Machine-learning estimates, not calculations

compound; space group; case; method; result
In2O3; Ia-3; diffusing B interstitials, q = +1, bixbyite; estimated r2SCAN; rate-limiting migration barrier 1.58 eV
MgO; Fm-3m; Sb atom occupying a Mg site beside a N_O substitution; surrogate HSE06; stabilization energy of the pair in N_O(-1) + Sb_Mg(-1) → N_O–Sb_Mg(-2) 0.08 eV
bulk hexagonal BN; -; Ge_B-H_i pair; estimated HSE06; binding energy (positive if they attract) (Ge_B(-1) + H_i(-1) → Ge_B–H_i(-2)) -0.45 eV
B4 ZnO; -; 1NN complex of one Mn atom in an interstitial position with the Zn_i defect; ML-HSE06; binding energy (positive if they attract) (Mn_i(0) + Zn_i(+2) + e⁻ → Mn_i–Zn_i(+1)) 0.95 eV